A fitted model's guesses for real and hypothetical materials (not simulated directly).

Compound & Space group & System & Method & Filled surface states above valence top [eV] \\
\hline
tetragonal BaLaF$_5$ & P4/mmm & (312) facet & ML-r2SCAN+rVV10 & 0.29 \\
Sr3AlN3 & P21/c & (100) surface & ML-r²SCAN & 0.15 \\
monoclinic PrY$_3$Po$_6$ & P2$_1$/m & (10$\bar{1}$) facet & ML-r²SCAN & 0.16 \\
orthorhombic K$_2$TiF$_5$ & Pnma & (010) facet & ML-r2SCAN+U & 0.35 \\
MgBa2O3 & Cmc21 & (110) surface & ML-r²SCAN & 0.19 \\
defect chalcopyrite ZnIn$_2$Te$_4$ & - & (100) facet & ML-r2SCAN+rVV10 & 0.31 \\
orthorhombic MoS$_3$ & P2$_1$2$_1$2$_1$ & (100) facet & ML-r²SCAN & 0.18 \\
monoclinic K$_3$GaS$_3$ & P2$_1$/c & (001) facet & ML-r²SCAN & 0.18 \\
monoclinic Mg$_2$Si$_2$AsP$_3$ & C2 & (100) facet & ML-r2SCAN+rVV10 & 0.7 \\
orthorhombic RbAlV$_2$WF$_{12}$ & Imma & (121) facet & ML-r2SCAN+U & 0.36 \\
OsGa2 & Pnnm & (010) surface & ML-r²SCAN & 0.27 \\
Ag2VO2(PO4) & P-1 & (10-2) surface & ML-r²SCAN & 0.27 \\
triclinic Ni$_5$OF$_8$ & P$\bar{1}$ & (001) facet & ML-r²SCAN & 0.23 \\
NiF2 & P42/mnm & (110) surface & ML-r2SCAN+U & 0.8 \\
monoclinic Sr$_2$Ti$_2$GeO$_8$ & C2/m & (001) facet & ML-r2SCAN+U & 0.29 \\
monoclinic TlLaNiWO$_6$ & P2$_1$/m & (010) facet & ML-r2SCAN+U & 0.13 \\
tetragonal RaMoO$_4$ & I4$_1$/amd & (100) facet & ML-r²SCAN & 0.29 \\
KHoSe2O8 & C2/c & (110) surface & ML-r²SCAN & 0.41 \\
BaYAgO3 & Pnma & (101) surface & ML-r2SCAN+rVV10 & 0.24 \\
monoclinic KIn$_6$Bi$_3$RhSe$_{14}$ & C2/m & (010) facet & ML-r²SCAN & 0.19 \\
monoclinic Ba$_3$WO$_6$ & P2$_1$/c & (10$\bar{1}$) facet & ML-r²SCAN & 0.43 \\
monoclinic BaP$_2$O$_6$ & C2/m & (20$\bar{1}$) facet & ML-r²SCAN & 0.7 \\
MgSi2O4 & Pbcm & (110) surface & ML-r²SCAN & 0.6 \\
Ca2CdIrO6 & R-3 & (11-20) surface & ML-r²SCAN & 0.23 \\